{"formula": "rhombohedral GaGdO3", "sg": "R-3c", "case": "Gd(i), under the most favorable growth conditions for the defect", "xc": "ML-r2SCAN with HSE06 band edges", "remark": "further charges may be stable", "defect formation energy ΔHD,q (q = +2, EF = EV) [eV]": 0.64}
{"formula": "hexagonal Mn2Ru3Gd", "sg": "P6/mmm", "xc": "ML-r²SCAN", "ωp,max [eV]": 4.50}
{"formula": "RbK(ClO4)2", "sg": "Pnma", "xc": "ML-r2SCAN shifted to the HSE06 gap", "Abbe value": 82}
{"formula": "monoclinic WPdO4", "sg": "C2/c", "xc": "ML-r2SCAN+U", "predicted smallest valence-to-conduction band separation at the same k-point [eV]": 1.72}